Estimates, from a fitted model

Columns: ML-estimated volume per atom [Å^3]; ML-estimated Debye temperature [K]; ML-estimated T_m [K]
BH$_{12}$C$_{2}$Br$_{3}$O$_{2}$ | 12.0 224 356
ZnH$_{2}$S$_{2}$O$_{8}$ | 11.1 384 674
NbCr$_{2}$Te$_{4}$ | 24 197 1282
Y$_{2}$CoP$_{0.32}$Ga$_{7.68}$ | 17.7 350 1222
NiSnO3 | 10.9 507 2065
NbCd | 18.9 301 1567
Rb$_{4}$H$_{3}$S$_{3}$O$_{12}$F | 15.3 263 726
Sr$_{4}$HfZr$_{3}$O$_{12}$ | 13.8 520 2802
Si14Ge11Pt8 | 16.8 317 1000
K2MgH10S2O13 (P21/c) | 10.7 378 648
YbRu$_{3}$ | 15.9 255 1836
CaCu2Sb2 | 21 234 1190
SrH2CIO | 17.7 206 797
Cd$_{3}$P$_{4}$H$_{8}$N$_{2}$O$_{12}$F$_{4}$ | 10.8 337 797
K$_{2}$CsLiO$_{2}$ | 21 227 910
Ba$_{1.85}$Pb$_{0.15}$B$_{5}$HO$_{10}$ | 12.0 316 1150